Neural-network predictions for materials that may not exist (not first-principles results):

- As(011̄2)–single-layer α-In₂Se₃ (tetrahedral In down) interface: ML-r²SCAN+rVV10 with HSE06 band edges (remark: this method failed a lab check) Schottky barrier to the conduction band 0.5 eV